Surrogate-model predictions for real and hypothetical materials (not calculations)

Au (111) bonded to CaZrO3 (001) by ML-r2SCAN+rVV10 with HSE06 band edges → n-type barrier height 2.66 eV
CoAl (110) bonded to YOF (0001) by ML-r2SCAN+rVV10 with HSE06 band edges → n-type barrier height 2.96 eV